Output of a DFT surrogate for known or invented materials (not first-principles results):

When anti-K2NiF4-type Ca4Bi2O(001) covered by NaCl-type KI(100), fit 2 is calculated with ML-r2SCAN+rVV10 (remark: this method failed a lab check), the work of separation is 0.43 J m⁻².
When the (120) surface of Ca2W3O10 in I41 (from the bulk band edges) is calculated with ML-HSE06, the ionisation energy is 5.20 eV.
We ran ML-r2SCAN on a (101)-oriented surface of tetragonal Hf(P2S6)2 in I41/a (from the bulk band edges) and found that its ionisation energy is 6.65 eV.
We ran ML-HSE06 on Sr0.56Si0.44O0.828N0.408 glass (remark: a learned potential made the glass) and found that its predicted band gap including tail states is 3.41 eV.